Machine-learning estimates, not calculations

At the ML-estimated hybrid DFT (HSE06) level, the Al_Hf–Lu_Hf center in ferroelectric orthorhombic HfO2 shows a pair binding energy ((Al_Hf–Lu_Hf)⁰ formed from Al_Hf⁰ + Lu_Hf⁰, positive if bound) of 1.26 eV.
According to ML-hybrid DFT (HSE06), the Be_i–O_i center in 4H-SiC (remark: shallow levels aren't counted) has a transition level ε(0/2-) measured from the VBM of 3.11 eV.